A fitted model's guesses for possibly hypothetical materials (not first-principles results)

We ran ML-DFT (r2SCAN) on P in Ni at 550 K and found that its free energy of grain boundary segregation is -1.05 eV.
When the Al host with Rh solute at T = 850 K is calculated with ML-DFT (r2SCAN), the free energy of grain boundary segregation is -0.51 eV.
We ran ML-DFT (r2SCAN) on As in Cu at 450 K and found that its free energy of grain boundary segregation is -0.63 eV.
When the Rh host with Ba solute at T = 800 K is calculated with ML-DFT (r2SCAN), the free energy of grain boundary segregation is -2.14 eV.
We ran ML-DFT (r2SCAN) on the Ni host with Si solute at T = 450 K and found that its free energy of grain boundary segregation is -0.42 eV.
When the Co host with Ca solute at T = 650 K is calculated with ML-DFT (r2SCAN), the free energy of grain boundary segregation is -1.48 eV.
We ran ML-DFT (r2SCAN) on the Pd host with K solute at T = 450 K and found that its free energy of grain boundary segregation is -1.01 eV.
When the Al host with H solute at T = 400 K is calculated with ML-DFT (r2SCAN), the free energy of grain boundary segregation is -0.23 eV.
We ran ML-DFT (r2SCAN) on the Al host with Re solute at T = 800 K and found that its free energy of grain boundary segregation is -0.29 eV.
When the Cu host with Be solute at T = 850 K is calculated with ML-DFT (r2SCAN), the free energy of grain boundary segregation is -0.40 eV.
We ran ML-DFT (r2SCAN) on H in Mo at 850 K and found that its free energy of grain boundary segregation is -0.80 eV.
When Se in Al at 550 K is calculated with ML-DFT (r2SCAN), the free energy of grain boundary segregation is -0.91 eV.
When the Ag host with Tc solute at T = 650 K is calculated with ML-DFT (r2SCAN), the free energy of grain boundary segregation is -0.03 eV.
When the Ru host with Zr solute at T = 800 K is calculated with ML-DFT (r2SCAN), the free energy of grain boundary segregation is -0.61 eV.
We ran ML-DFT (r2SCAN) on Ti in Pd at 850 K and found that its free energy of grain boundary segregation is 0.00 eV.
We ran ML-DFT (r2SCAN) on the Al host with Zr solute at T = 600 K and found that its free energy of grain boundary segregation is -0.44 eV.
We ran ML-DFT (r2SCAN) on the Ta host with K solute at T = 500 K and found that its free energy of grain boundary segregation is -1.78 eV.
We ran ML-DFT (r2SCAN) on the Ag host with La solute at T = 600 K and found that its free energy of grain boundary segregation is -0.93 eV.
When the Cu host with P solute at T = 550 K is calculated with ML-DFT (r2SCAN), the free energy of grain boundary segregation is -0.87 eV.
We ran ML-DFT (r2SCAN) on the Ti host with Co solute at T = 550 K and found that its free energy of grain boundary segregation is -0.66 eV.
When the Pt host with Cr solute at T = 750 K is calculated with ML-DFT (r2SCAN), the free energy of grain boundary segregation is 0.07 eV.
When Ni in Ta at 400 K is calculated with ML-DFT (r2SCAN), the free energy of grain boundary segregation is -1.27 eV.
We ran ML-DFT (r2SCAN) on the Cu host with S solute at T = 400 K and found that its free energy of grain boundary segregation is -1.04 eV.
When In in Al at 800 K is calculated with ML-DFT (r2SCAN), the free energy of grain boundary segregation is -0.50 eV.
When the Al host with Sn solute at T = 850 K is calculated with ML-DFT (r2SCAN), the free energy of grain boundary segregation is -0.65 eV.
When S in W at 650 K is calculated with ML-DFT (r2SCAN), the free energy of grain boundary segregation is -2.92 eV.
We ran ML-DFT (r2SCAN) on the Cu host with Ba solute at T = 750 K and found that its free energy of grain boundary segregation is -2.28 eV.
We ran ML-DFT (r2SCAN) on Al in Ru at 900 K and found that its free energy of grain boundary segregation is -0.36 eV.
We ran ML-DFT (r2SCAN) on the Ni host with Mg solute at T = 700 K and found that its free energy of grain boundary segregation is -0.56 eV.
We ran ML-DFT (r2SCAN) on the W host with Cr solute at T = 750 K and found that its free energy of grain boundary segregation is -0.59 eV.
When Sr in Ag at 600 K is calculated with ML-DFT (r2SCAN), the free energy of grain boundary segregation is -0.90 eV.
When the Ir host with Sb solute at T = 550 K is calculated with ML-DFT (r2SCAN), the free energy of grain boundary segregation is -1.06 eV.